Predictions of a model fitted to DFT.

With ML-r2SCAN, we obtain for a WRh3/c-BN (110) Schottky contact an areal energy density of the interface of 4.16 J m-2.